Estimates for ideal, clean interfaces

Within surrogate r²SCAN+rVV10, LuIr2(100)/ZrB12(100) is found to have a work of separation of 4.9 J/m².

Within surrogate r²SCAN+rVV10, Fm-3m VH2(111) on Fm-3m YH2(111) is found to have a work of separation of 1.8 J/m².